# Surrogate-model predictions for known or invented materials

With ML-r²SCAN+U+rVV10 shifted to the HSE06 gap, we obtain for MnGe2Br6 (space group P-31m) a birefringence at long wavelengths of 0.103. With ML-r²SCAN shifted to the HSE06 gap, we obtain for Ag2GePd3PbS10 (space group P-1) a birefringence at long wavelengths of 0.31.